# Values estimated by a neural network for known or invented materials (not first-principles results)

(0 0 1)-oriented monoclinic ordered Cd1.5Mg0.5GeO4 surface (P21/c) / ML-DFT (r2SCAN) / VBM depth below vacuum: 6.59 eV